A fitted model's guesses

- antifluorite diberyllium carbide, Al_C: ML-r2SCAN with HSE06 band edges (remark: further charges may be stable) transition level ε(+/0) measured from the VBM 1.00 eV